# A fitted model's guesses for real and hypothetical materials

ML-r²SCAN run on MnW2 (#69) finished: elastic stiffness C33 = 416 GPa
ML-r²SCAN run on SnHg2Gd (#123) finished: elastic stiffness C33 = 96 GPa
ML-r²SCAN run on Li9Si5 (#155) finished: elastic stiffness C33 = 112 GPa
ML-r2SCAN+rVV10 run on C8H6Cl2CuO2 (C2/m) finished: elastic stiffness C33 = 31 GPa
ML-r²SCAN run on AgNiMn2Sb2 (#160) finished: elastic stiffness C33 = 152 GPa
ML-r²SCAN run on Ru4Nb4Ca7SrO24 (#25) finished: elastic stiffness C33 = 311 GPa
ML-r²SCAN run on LuSi2 (#164) finished: elastic stiffness C33 = 128 GPa
ML-r²SCAN run on Al4CuCrSr2 (#38) finished: elastic stiffness C33 = 83 GPa
ML-r2SCAN+rVV10 run on Hf6As2S (#12) finished: elastic stiffness C33 = 228 GPa
ML-r2SCAN+rVV10 run on PrCsTe2 (#194) finished: elastic stiffness C33 = 51 GPa
ML-r2SCAN+rVV10 run on NdZrSb (I4/mmm) finished: elastic stiffness C33 = 146 GPa
ML-r2SCAN+rVV10 run on In9Al6Na5P10S10 (#25) finished: elastic stiffness C33 = 73 GPa